# Machine-learning estimates for materials that may not exist (not simulated directly)

amorphous Hf76Y21Al3 oxide by ML-DFT-r2SCAN (remark: a learned potential made the glass) => static relative permittivity εr 19.0
glassy Si0.63Al0.15Zr0.14B0.08O1.04N0.56 by ML-DFT-r2SCAN (remark: a learned potential made the glass) => static relative permittivity εr 7.8
amorphous Si26Sb32Te42 by ML-DFT-r2SCAN (remark: a learned potential made the glass) => static relative permittivity εr 21.9
glassy SnO2-ZrO2-ZnO-WO3 (molar ratio 63:14:13:10) by ML-DFT-r2SCAN (remark: a learned potential made the glass) => static relative permittivity εr 15.7
glassy Zn0.53In0.42Sn0.05O1.26 by ML-DFT-r2SCAN (remark: a learned potential made the glass) => static relative permittivity εr 14.6
glassy Ga2O3-Nb2O5 (molar ratio 55:45) by ML-DFT-r2SCAN (remark: a learned potential made the glass) => static relative permittivity εr 14.5
aluminum silicon yttrium oxynitride glass (Si/(Al+Si+Y) = 0.41, Y/(Al+Si+Y) = 0.15, N/(N+O) = 0.4) by ML-DFT-r2SCAN (remark: a learned potential made the glass) => static relative permittivity εr 9.9
glassy SrO-La2O3 (molar ratio 67.5:32.5) by ML-DFT-r2SCAN (remark: a learned potential made the glass) => static relative permittivity εr 19.0
glassy Y2O3/Al2O3-doped TiO2 (7.3 mol% Y2O3 and 4.5 mol% Al2O3) by ML-DFT-r2SCAN (remark: a learned potential made the glass) => static relative permittivity εr 27.5
glassy H75Sn17N8 (density 2.175 g/cm³) by ML-DFT-r2SCAN (remark: a learned potential made the glass) => static relative permittivity εr 12.9
glassy Al2O3-CaO-MgO (molar ratio 35.1:45.9:18.9) by ML-DFT-r2SCAN (remark: a learned potential made the glass) => static relative permittivity εr 10.0
glassy Bi2O3-ZrO2 (37.4 mol% ZrO2, balance Bi2O3) by ML-DFT-r2SCAN (remark: a learned potential made the glass) => static relative permittivity εr 25.6